# Estimates from a network trained on simulations for known or invented materials

ML-r2SCAN+rVV10 predicts that a CsH(110)/MgB7(011) junction has an interface dipole of -3.09 eV.

ML-r2SCAN+rVV10 gives a PbS(100)/BaSiO3(001) junction an interface dipole of 1.13 eV.

ML-r2SCAN+rVV10 gives a RuSi(110)/AlP(110) junction an interface dipole of 0.56 eV.

ML-r2SCAN+rVV10 predicts that a PbF4(001)/Ba2Bi2O5(10-1) junction has an interface dipole of 3.90 eV.